Properties predicted by machine learning for possibly hypothetical materials (not first-principles results).

* non-crystalline titanium-boron-nitrogen (29 at.% Ti, 37 at.% B and 34 at.% N): ML-DFT (r2SCAN) (remark: a learned potential made the glass; the modulus is about 15% above a fully relaxed glass's) Young's modulus 218 GPa
* non-crystalline germanium-arsenic-tellurium (8 at.% Ge, 13 at.% As and 79 at.% Te): ML-r²SCAN+rVV10 (remark: a learned potential made the glass) Young's modulus 19.1 GPa